Estimated by a model fitted to DFT

Calculations on P-3m1 Sb2Te(0001) on Cmcm BaPdS2(110) with estimated r2SCAN+rVV10 (remark: this method failed a lab check: work of separation) yield a work of separation of 0.3 J/m².

Calculations on NdCd (110) [Pm3̄m] on a La (0001) [P6₃/mmc] substrate with estimated r2SCAN+rVV10 yield a work of separation of 1.8 J/m².

With estimated r2SCAN+rVV10, we obtain for Nb₃Au (100) [Pm3̄n] on a VRh₃ (100) [Pm3̄m] substrate a work of separation of 5.2 J/m².

Calculations on Im-3m Ta(110) on P63/mmc Sr(0001) with estimated r2SCAN+rVV10 yield a work of separation of 1.9 J/m².